Estimates from a network trained on simulations for possibly hypothetical materials (not first-principles results).

ML-r2SCAN+rVV10 predicts that Hg14H14CuN4O6 (#2) has a hole density of states mass of 3.88 m_e.
ML-r²SCAN gives CaUHfO6 (#14) a hole density of states mass of 4.6 m_e.
ML-r²SCAN gives Ti3O3P2 (#36) a hole density of states mass of 1.86 m_e.
ML-r2SCAN+U gives Zn4Mn5Te3O18 (#15) a hole density of states mass of 9.4 m_e.
ML-r2SCAN+rVV10 predicts that Fr2Cs4As3I5Cl10 (#14) has a hole density of states mass of 2.38 m_e.
ML-r²SCAN predicts that Cs3Ac(AsO4)2 (P-3m1) has a hole density of states mass of 13.4 m_e.
ML-r2SCAN+U predicts that Na2AlF6 (#12) has a hole density of states mass of 12.8 m_e.
ML-r²SCAN predicts that Ag3RhClF11 (Cm) has a hole density of states mass of 7.7 m_e.
ML-r2SCAN+rVV10 gives Si7H14IN10NdO6 (P-1) a hole density of states mass of 5.8 m_e.
ML-r²SCAN predicts that Fr2EuAgF6 (#225) has a hole density of states mass of 5.3 m_e.
ML-r2SCAN+rVV10 gives OsBi2Te4 (P1) a hole density of states mass of 1.85 m_e.
ML-r2SCAN+U predicts that Ni3F10 (#2) has a hole density of states mass of 9.9 m_e.